Estimates, from a fitted model

# ML-estimated photoelectric work function [eV]
Ce0.15La0.85B6.09 is 2.48
C1 Cu1 O1 S1 is 5.26
Ho0.1Er0.9Si1.67 is 4.05
ScCd4 is 4.21
O5 Pr2 is 4.97
Ca3 O1 Sr1 is 2.88
Fe5Ge2 is 4.51
BiCuO1.2P2Se4.8 is 5.05
Mn0.744Al0.186B2 is 4.93
Cr3N is 4.18
C4 W3 [P4/mnc, #128] is 4.82
Sc0.94Au0.06 [P63/mmc, #194] is 3.41
Ba1 Cd1 Cl4 is 4.73
Mn1 O6 Pb1 W1 is 5.36
Ca0.87Sr0.13B6 [Pm-3m, #221] is 2.90
P2 Se6 Sn1 [R3, #146] is 4.83